Values estimated by a neural network for real and hypothetical materials (not calculations)

ML-r2SCAN with HSE06 band edges gives C on O's site in TeO2 (P41212) (in the growth that favours it most) (remark: further charges may be stable) a midgap formation energy of 4.79 eV.

ML-r2SCAN+rVV10 with HSE06 band edges predicts that an Al-on-Ge substitution in GeSe (Pnma, orthorhombic) (at the defect's most favorable μ limit) (remark: further charges may be stable) has a midgap formation energy of 1.56 eV.

ML-r2SCAN with HSE06 band edges gives a Ho-on-Sr substitution in strontium magnesium nitride (SrMg$_2$N$_2$) (P-3m1, trigonal) (at the defect's most favorable μ limit) (remark: further charges may be stable) a midgap formation energy of 0.71 eV.

ML-r2SCAN with HSE06 band edges predicts that a Sr vacancy defect in SrGa(LuO$_3$)F$_2$ (P6$_3$/m, hexagonal) (at the defect's most favorable μ limit) (remark: further charges may be stable) has a midgap formation energy of 0.85 eV.

ML-r2SCAN with HSE06 band edges predicts that a Co-on-La substitution in lanthanum tantalum oxide (LaTa$_3$O$_9$) (C2/m, monoclinic) (at the defect's most favorable μ limit) (remark: further charges may be stable) has a midgap formation energy of 2.24 eV.

ML-r2SCAN+rVV10 with HSE06 band edges predicts that a Mg vacancy defect in magnesium mercury zinc telluride (Mg$_2$HgZnTe$_4$) (Imm2, orthorhombic) (at the defect's most favorable μ limit) (remark: further charges may be stable) has a midgap formation energy of 1.17 eV.

ML-r2SCAN+rVV10 with HSE06 band edges gives the H interstitial in Ge$_4$Se$_3$S (P-1, triclinic) (at the defect's most favorable μ limit) (remark: further charges may be stable) a midgap formation energy of 1.57 eV.

ML-r2SCAN with HSE06 band edges predicts that a Sb-on-S substitution in Y$_4$TeS$_5$ (C2/m, monoclinic) (at the defect's most favorable μ limit) (remark: further charges may be stable) has a midgap formation energy of 1.05 eV.

an ML model of the study of a defect (r2SCAN, against HSE06's band edges) gives the Ga interstitial in zirconium nitride (Zr$_3$N$_4$) (Pnma, orthorhombic) (remark: further charges may be stable) a formation energy of the defect with the Fermi level at mid-gap, under growth conditions that favour it of 3.00 eV.

ML-r2SCAN with HSE06 band edges predicts that the H interstitial in magnesium silver antimonide (Mg$_5$Ag$_2$Sb$_4$) (P-42m, tetragonal) (at the defect's most favorable μ limit) (remark: further charges may be stable) has a midgap formation energy of 1.31 eV.

ML-r2SCAN+rVV10 with HSE06 band edges predicts that Sb on Sn's site in Cd2Sn2As3P (C2) (in the growth that favours it most) (remark: further charges may be stable) has a midgap formation energy of 0.57 eV.

ML-r2SCAN with HSE06 band edges predicts that Al on the Si site in AgAlSiS$_4$ (I-4, tetragonal) (at the defect's most favorable μ limit) (remark: further charges may be stable) has a midgap formation energy of -0.16 eV.

ML-r2SCAN with HSE06 band edges gives a N-on-O substitution in scandium molybdenum oxide (Sc$_2$Mo$_3$O$_{12}$) (Pbcn, orthorhombic) (at the defect's most favorable μ limit) (remark: further charges may be stable) a midgap formation energy of 3.39 eV.

ML-r2SCAN with HSE06 band edges gives an O vacancy defect in C$_5$H$_6$N$_2$O$_4$ (P-1, triclinic) (at the defect's most favorable μ limit) (remark: further charges may be stable) a midgap formation energy of 0.84 eV.

an ML model of the study of a defect (r2SCAN+rVV10, against HSE06's band edges) predicts that a P-on-S substitution in aluminum gallium sulfide (Al$_7$Ga$_7$S$_{20}$) (C2/c, monoclinic) (remark: further charges may be stable) has a formation energy of the defect with the Fermi level at mid-gap, under growth conditions that favour it of 0.75 eV.

an ML model of the study of a defect (r2SCAN, against HSE06's band edges) predicts that a Li-on-Mg substitution in Mg$_2$Ga$_2$PN$_5$ (Cc, monoclinic) (remark: further charges may be stable) has a formation energy of the defect with the Fermi level at mid-gap, under growth conditions that favour it of 0.80 eV.